At the ML-r2SCAN level, SnIrAlGa (Cmc2<sub>1</sub>) shows a permittivity at 633 nm (ε1) of 5.